Compound  Space group  Theory  Spin-splitting energy ΔE (VB) [meV]
Li₄CsBiO₆  C2  ML-r2SCAN + SOC  7.78
Ba2AlIn3Te8  I422  ML-r2SCAN + SOC  0.05
BaAl2O4  Cmc21  ML-r2SCAN + SOC  0.24
BaSrSi₄O₄N₄  P1  ML-r2SCAN + SOC  0.06